Estimates for ideal, clean interfaces

R-3 ZnTiO3(0001) on Pnma BaI2(001) was studied in surrogate r²SCAN+rVV10, where its work of separation (WoS) equals 0.8 J m-2.
B1 KI (100)/trigonal GaAsO4 (01-12) was studied in surrogate r²SCAN+rVV10, where its work of separation (WoS) equals 0.4 J m-2.
Within surrogate r²SCAN+rVV10, orthorhombic RuP2 (010)/cubic Si (111) is found to have a work of separation (WoS) of 2.4 J m-2.
C49 ZrSi2 (001)/tetragonal TaMoN (001) was studied in surrogate r²SCAN+rVV10, where its work of separation (WoS) equals 1.7 J m-2.
Cu3Au(111) on ZnF2(100) (rutile structure) was studied in surrogate r²SCAN+rVV10 (remark: this method has passed no lab check, and failed one on pairs that react), where its interfacial cleavage energy equals 0.6 J m-2.
hexagonal Ru (10-11)/cubic LuRh2 (100) was studied in surrogate r²SCAN+rVV10, where its work of separation (WoS) equals 4.3 J m-2.
orthorhombic NbB (001)/zinc-blende ZnTe (110) was studied in surrogate r²SCAN+rVV10 (remark: this method failed a lab check: work of separation), where its work of separation (WoS) equals 1.5 J m-2.
cubic ScAl3 (111)/cubic Li2S (110) was studied in surrogate r²SCAN+rVV10 (remark: this method failed a lab check: work of separation), where its work of separation (WoS) equals 0.7 J m-2.